Surrogate-model predictions

{"formula": "La(001) on MgWO4(010) (wolframite structure)", "xc": "surrogate r2SCAN+rVV10", "remark": "this method failed a lab check: a work of adhesion's change between two substrates", "work of separation (WoS) [J/m2]": 1.39}
{"formula": "tetragonal Nb3Si2 (100) on a rhombohedral NiS (11-20) substrate", "xc": "surrogate r2SCAN+rVV10", "work of interfacial separation [J/m2]": 3.08}